## Hf4ScP [I422]
ML-DFT-r2SCAN results
density: 11 g/cc